Estimates, from a fitted model

Columns: ML-estimated volume per atom [Å³]; ML-estimated compression modulus [GPa]; ML-estimated thermal conductivity [W/(cm K)]; ML-estimated characteristic Debye temperature [K]
Na4PtSe2O10 is 13.40 41.7 0.0162 320
Cl$_6$OSnYb$_2$ is 24.1 32.8 0.0077 190
Ca2TiO4 (I41/amd) is 12.48 136 0.0406 590
Ag$_2$Ir$_3$Mo$_3$O$_{16}$ is 12.11 144 0.0305 310
BiF$_{21}$Sr$_3$Te$_3$ is 15.29 35.7 0.0062 240
AsEuInO is 21.3 62 0.0242 230
AlLu$_5$O$_9$ is 13.19 167 0.0484 410
Ag$_3$C$_2$CsN$_2$O$_3$ is 17.39 23.6 0.0081 160
Hf$_{0.9}$Zr$_{0.1}$N$_{1.06}$ is 11.63 257 0.51 440
AlAs$_4$I$_4$ is 35.1 12.3 0.0082 130
In$_2$Li$_9$N$_5$ is 10.28 81 0.058 590
GaK$_2$Mo$_3$NaO$_{12}$ is 16.04 35.8 0.0155 310
O$_{11}$Pt$_2$TiZn$_5$ is 10.97 174 0.0265 400
TmScSi (I4/mmm) is 22.0 78 0.076 350
CoIn$_2$Yb is 20.6 77 0.112 220
Mg$_3$O$_6$P$_2$ is 11.74 87 0.050 590
AgLaSi is 23.2 78 0.0223 290
MnSnH24C6N6O12 is 9.36 18.1 0.0190 320
Zn2AlAgSe4 is 23.3 61 0.0145 240
C1.95Ge0.05SeS2N2 is 20.8 9.3 0.0213 180
GaLa$_4$LiO$_8$ is 14.15 118 0.0190 390
AuO$_7$P$_2$Rb is 15.14 28.5 0.0281 260
CsFeH$_3$O$_{10}$P$_2$Si is 12.32 47.6 0.0165 390
CoH$_6$C$_3$O$_3$I is 12.20 13.5 0.0191 240
H$_7$N$_2$OSeZr$_6$ is 10.98 136 0.186 480
Cr$_3$Fe$_2$H$_7$O$_6$Si$_6$ is 11.70 57 0.0321 460
B$_4$Ca$_3$Ru$_4$ is 15.36 137 0.095 390
Rb$_4$S$_{25}$Tl$_{21}$ is 27.5 23.0 0.00428 140
Ag$_2$N$_8$S$_7$ is 17.07 16.6 0.0158 190
CaN$_2$Te$_2$ is 21.4 39.2 0.0376 220
NbPbSe$_2$ (P$\bar{6}$m2) is 23.8 62 0.065 160
Cu$_2$HgO$_2$Se$_2$Sr$_2$ is 18.02 65 0.0131 220